Machine-learning estimates, not calculations

Q: What does ML-estimated HSE06 give for the Al_Hf-Cr_i pair in monoclinic HfO2 (remark: shallow levels aren't counted)?
A: The +1/0 transition level relative to the CBM (downward) is 2.48 eV.